Source of all values: a machine-learned model estimating the named method's output, not calculations or measurements. Some random noise has been added.

Entry for Ni on Si's site next to interstitial Ni in zinc-blende SiGe (F-43m, an ordered alloy): ML-HSE06 E_bind (energy cost of separating the pair) for neutral defects = 1.9 eV.
For Ga2O3 (100) (β-gallia type) coated with Os (0001), with a sheet density of 9.5e14 C atoms per cm² at the boundary (remark: this method failed a lab check: a work of adhesion's change between two substrates), the ML-r2SCAN+rVV10 relaxed adhesion energy (work per area to split the interface, minimized over which surface keeps the impurity) is 0.6 J m-2.
Method: ML-r²SCAN; property: bulk-to-interface segregation energy; structure: Ni at an interstitial site sitting between the Ni2Ge (Co2Si type) film and the Si (110) surface (remark: an idealized interface); value: -1.5 eV.
As for Zn at a site normally held by Si at the interface of Si (111) with an overlayer of Sb (remark: an idealized interface), the interface segregation energy with ML-r²SCAN comes out at -1.3 eV.
